Surrogate-model predictions

When a missing C atom adjacent to a Mn interstitial in 3C-silicon carbide is calculated with ML-estimated hybrid DFT (HSE06) (remark: shallow levels aren't counted), the transition level above valence band (+3/+2) is 0.42 eV.